ML estimates for possibly hypothetical materials (not calculations).

Crystal, Space group, Method, Reflectance at a wavelength of 650 nm [%]
tetragonal Cu₃Mn₂W, #123, ML-r2SCAN, 60
tetragonal GaLaSrZn, #99, ML-r2SCAN, 62
tetragonal Ca₅In₁₅Mg₅Ni₃Pt₂, #119, ML-r2SCAN, 65
orthorhombic Ba₃Ga₈, #71, ML-r2SCAN, 51
HfFe6Ge4, P-6m2, ML-r2SCAN, 54
orthorhombic Ni₂Pd₃Pt₅, #31, ML-r2SCAN, 73
tetragonal IrMg₂Pd₂Zn₅, #127, ML-r2SCAN, 62
Rh3RuIn3Si2, P-62m, ML-r2SCAN, 50
tetragonal Mo₅TaW₂, #139, ML-r2SCAN, 59
trigonal Ge₂LaYZn₂, #156, ML-r2SCAN, 54
orthorhombic Co₅Sc₁₂Si, #71, ML-r2SCAN, 54
tetragonal AlAu₄Hf₂Zn₃, #115, ML-r2SCAN, 57
YSc4Mg, P4/mmm, ML-r2SCAN, 53
monoclinic Mn₂PdPt, #4, ML-r2SCAN, 57
BaZnTiS3, Cmcm, ML-r2SCAN, 21
tetragonal Au₂Ga₃La₃Ru₈, #113, ML-r2SCAN, 61
MgNiRhIn, F-43m, ML-r2SCAN, 56
hexagonal BaLaMg₁₄, #187, ML-r2SCAN, 79
tetragonal AlAu₃Ge₄Sr₂, #115, ML-r2SCAN, 48
tetragonal Bi₂InS, #123, ML-r2SCAN+rVV10, 60
rhombohedral AgGa₂Ir₅Si₂Sr₆, #160, ML-r2SCAN, 48
tetragonal Fe₅InZn₄, #123, ML-r2SCAN, 57
tetragonal Ag₆LaSn₂, #123, ML-r2SCAN, 61
orthorhombic Al₃SiSr₄, #25, ML-r2SCAN, 44